According to ML-DFT (r2SCAN), triclinic BaLi4Ta2Zn3O10 (P-1, no. 2) has an energy spacing of the two uppermost valence bands of 0.947 eV.

At the ML-DFT (r2SCAN) level, hexagonal ErBe3N3 (P6_3/mmc, no. 194) shows an energy spacing of the two uppermost valence bands of 0.006 eV.

At the ML-DFT (r2SCAN) level, monoclinic Sr3Sc2P4 (C2/c, no. 15) shows an energy spacing of the two uppermost valence bands of 0.338 eV.

At the ML-DFT (r2SCAN) level, cubic Ba2Zr3Ga4Pd3Pb (I-43d, no. 220) shows an energy spacing of the two uppermost valence bands of 0.021 eV.

At the ML-DFT (r2SCAN) level, rhombohedral Na3AgB2O5 (R-3m, no. 166) shows an energy spacing of the two uppermost valence bands of 0.052 eV.

According to ML-r2SCAN+rVV10, FrTl6Bi3Br22 (P63) has an energy spacing of the two uppermost valence bands of 0.005 eV.

At the ML-DFT (r2SCAN) level, trigonal SrZrTeO6 (P312, no. 149) shows an energy spacing of the two uppermost valence bands of 0.012 eV.

At the ML-r2SCAN+rVV10 level, orthorhombic FrRb2Ca2Br3Cl4 (Immm, no. 71) shows an energy spacing of the two uppermost valence bands of 0.004 eV.

At the ML-r2SCAN+rVV10 level, C9H11N3O3S2 (P-1) shows an energy spacing of the two uppermost valence bands of 0.054 eV.

According to ML-r2SCAN+rVV10, orthorhombic Tl2GeBr2Cl2 (F222, no. 22) has an energy spacing of the two uppermost valence bands of 1.276 eV.

According to ML-r2SCAN+rVV10, trigonal HgInSeBr (P3m1, no. 156) has an energy spacing of the two uppermost valence bands of 0.814 eV.

According to ML-r2SCAN+rVV10, rhombohedral Ag3BiSe3 (R-3, no. 148) has an energy spacing of the two uppermost valence bands of 0.047 eV.

At the ML-r2SCAN+rVV10 level, monoclinic C11H16O2 (P2_1, no. 4) shows an energy spacing of the two uppermost valence bands of 0.001 eV.

According to ML-DFT (r2SCAN), tetragonal RbSi3TaO9 (P4/mmm, no. 123) has an energy spacing of the two uppermost valence bands of 0.003 eV.

At the ML-r2SCAN+rVV10 level, As7H4O2ClF (P-1) shows an energy spacing of the two uppermost valence bands of 0.372 eV.

At the ML-DFT (r2SCAN) level, hexagonal Ba(OH)Br (P6_3mc, no. 186) shows an energy spacing of the two uppermost valence bands of 0.001 eV.